ML estimates for possibly hypothetical materials (not calculations).

compound & functional & remark & separation work [J m-2] \\
\hline
C2/c Y2MoO6(110) on I-42d CuGaSe2(103) & ML-r²SCAN+rVV10 & this method failed a lab check & 0.8 \\
Co$_2$MnSn(111) [Fm-3m] on top of HgS(111) [Fm-3m] & ML-r²SCAN+rVV10 & this method failed a lab check & 3.1 \\
BAs(111)A [F-43m] on top of CuInO$_2$(01-12) [R-3m] & ML-r²SCAN+rVV10 & this method failed a lab check & 2.1 \\
InGaN$_2$(010) [Pmc2$_1$] [wurtzite (10-10)] on top of AlAs(111)A [F-43m] & ML-r²SCAN+rVV10 & this method failed a lab check & 2.2 \\
TiO(001) [C2/m] on top of Te(10-10) [P3$_1$21] & ML-r²SCAN+rVV10 & this method failed a lab check & 2.1 \\
La$_2$O$_2$S(0001) [P-3m1] on top of AgSbF$_6$(110) [Ia-3] & ML-r²SCAN+rVV10 & this method failed a lab check & 0.7 \\
C2/m ZnV2O6(201) on R-3m CdCN2(01-12) & ML-r²SCAN+rVV10 & this method failed a lab check & 0.6 \\
Cu$_2$O(111) [Pn-3m] on top of Sb$_2$Te$_3$(0001) [R-3m] & ML-r²SCAN+rVV10 & this method failed a lab check & 0.8 \\
Mo$_2$N(001) [I4$_1$/amd] on top of HfH$_2$(101) [I4/mmm] & ML-r²SCAN+rVV10 & this method failed a lab check & 3.3 \\
Pt$_2$B(0001) [P6$_3$/mmc] on top of PbTe(110) [Fm-3m], coincidence cell 2 & ML-r²SCAN+rVV10 & this method failed a lab check & 1.7 \\
P4/mmm MnPd(001) on Pnma YScO3(001) & ML-r²SCAN+rVV10 & this method failed a lab check & 1.8 \\
MgSiAs$_2$(100) [I-42d] on top of ZrO$_2$(100) [P4$_2$/nmc] & ML-r²SCAN+rVV10 & this method failed a lab check & 1.2 \\
NbN(100) [Fm-3m] on top of SrY$_2$O$_4$(001) [Pnma] & ML-r²SCAN+rVV10 & this method failed a lab check & 1.4 \\
Rb$_2$Te(111) [Fm-3m] on top of CuInS$_2$(101) [I-42d] & ML-r²SCAN+rVV10 & this method failed a lab check & 0.5 \\
Ca$_2$AsI(0001) [R-3m] on top of CuAlO$_2$(10-10) [P6$_3$/mmc] & ML-r²SCAN+rVV10 & this method failed a lab check & 0.3 \\
TaVO$_5$(101) [Pnma] on top of ZnS(111)A [F-43m] & ML-r²SCAN+rVV10 & this method failed a lab check & 0.8 \\